Approximate values from a learned model for materials that may not exist (not calculations):

ML-r²SCAN run on Sc2SbSe [R3m, no. 160] finished: spectral reflectance R(λ) at 550 nm = 40.0 %
ML-r²SCAN run on Ni2PdSi8 [Cmmm, no. 65] finished: spectral reflectance R(λ) at 550 nm = 55.4 %
ML-r²SCAN run on Ag4Au2Al3 [P-1] finished: spectral reflectance R(λ) at 550 nm = 66.8 %
ML-r²SCAN run on Tb2ScS3 [P-3m1, no. 164] finished: spectral reflectance R(λ) at 550 nm = 74.0 %
ML-r²SCAN run on Gd7Ru2Ga2 [Imm2, no. 44] finished: spectral reflectance R(λ) at 550 nm = 50.8 %
ML-r²SCAN run on Ba9Ga4Ir4C48 [P-6m2, no. 187] finished: spectral reflectance R(λ) at 550 nm = 26.2 %
ML-r²SCAN run on Ge3BiS2 [P-3m1, no. 164] finished: spectral reflectance R(λ) at 550 nm = 42.8 %
ML-r2SCAN+rVV10 run on YCu2Sb2O4S2 [I4/mmm, no. 139] finished: spectral reflectance R(λ) at 550 nm = 25.7 %
ML-r²SCAN run on Sc2Au3Si2 [C2/m] finished: spectral reflectance R(λ) at 550 nm = 52.6 %
ML-r²SCAN run on ScPtAgAl [F-43m, no. 216] finished: spectral reflectance R(λ) at 550 nm = 44.4 %
ML-r²SCAN run on PtAuSr5 [I-4m2, no. 119] finished: spectral reflectance R(λ) at 550 nm = 63.7 %
ML-r²SCAN run on TaB3 [C2/m, no. 12] finished: spectral reflectance R(λ) at 550 nm = 54.8 %